Estimated by a model fitted to DFT

formula & functional & remark & interface separation energy [J/m^2] \\
\hline
tetragonal ZrSiSe(001) on a L21 Co$_2$FeAl(100) substrate & surrogate r2SCAN+rVV10 & - & 1.79 \\
β-W(100) on a cubic LuPd(110) substrate & surrogate r2SCAN+rVV10 & - & 3.79 \\
tetragonal CuGaSe$_2$(110) on a cubic SrF$_2$(110) substrate & surrogate r2SCAN+rVV10 & - & 0.66 \\
rhombohedral Ti$_8$C$_5$(01$\bar{1}$2) on a tetragonal K$_2$MgH$_4$(001) substrate & surrogate r2SCAN+rVV10 & this method failed a lab check: work of separation & 0.6 \\